Machine-learning estimates, not calculations

Calculations on the NbSi2(0001)/MgO2H2(0001) interface with ML-r2SCAN+rVV10 (remark: this method failed a lab check: work of separation) yield a work of separation of 0.51 J/m². With ML-r2SCAN+rVV10, we obtain for VC(110) with an Y(0001) overlayer (remark: this method has passed no lab check, and failed one on pairs that react) a work of separation of 4.43 J/m². Calculations on the Cu(110)/AlF3(01-12) interface with ML-r2SCAN+rVV10 (remark: this method failed a lab check: work of separation) yield a work of separation of 0.44 J/m². Calculations on RuSi(110) with a Ti(0001) overlayer with ML-r2SCAN+rVV10 (remark: this method has passed no lab check, and failed one on pairs that react) yield a work of separation of 4.54 J/m². With ML-r2SCAN+rVV10, we obtain for the Pd7Se2(001)/orthorhombic CaSnO3(010) interface (remark: this method failed a lab check: work of separation) a work of separation of 1.63 J/m². Calculations on the V3B2(100)/cubic La(100) interface with ML-r2SCAN+rVV10 yield a work of separation of 3.13 J/m². With ML-r2SCAN+rVV10, we obtain for the Bi3Se4(0001)/NiGe(101) interface a work of separation of 1.43 J/m². Calculations on the NbB2(0001)/Sb(0001) interface with ML-r2SCAN+rVV10 yield a work of separation of 2.07 J/m². Calculations on B-terminated W2B(001) with a La(111) overlayer with ML-r2SCAN+rVV10 (remark: this method has passed no lab check, and failed one on pairs that react) yield a work of separation of 3.06 J/m². With ML-r2SCAN+rVV10, we obtain for the Nb2B3(010)/DyH2(110) interface a work of separation of 2.26 J/m². Calculations on the FeSe2(010)/t-ZrO2(101) interface with ML-r2SCAN+rVV10 yield a work of separation of 0.35 J/m². Calculations on P21/c As2S3(010) on Pnma ThSe2(101) with ML-r2SCAN+rVV10 yield a work of separation of 0.33 J/m².